{"formula": "Ga0.375Al0.625Sb/Ga0.125In0.875As heterostructure, (001) orientation, at the in-plane lattice constant of AlAs0.25Sb0.75", "xc": "ML-HSE06 + SOC", "remark": "this method failed a lab check", "barrier height for electrons going from the first layer to the second layer [eV]": -1.30}
{"formula": "BiScO3/LaLuO3 heterostructure, (001) orientation, at the in-plane lattice constant of BaTiO3", "xc": "an ML model of a dielectric-dependent hybrid + SOC", "remark": "this method failed a lab check", "barrier height for holes going from the first layer to the second layer [eV]": 0.38}
{"formula": "NaReO4 (sodium rhenium oxide)", "sg": "#63", "case": "(0 1 0)-oriented surface", "xc": "ML-DFT-r2SCAN", "ionization potential [eV]": 8.37}
{"formula": "Cu8Ge (copper germanide)", "sg": "#139", "xc": "ML-r²SCAN+rVV10", "modulus of rigidity (G) [GPa]": 52}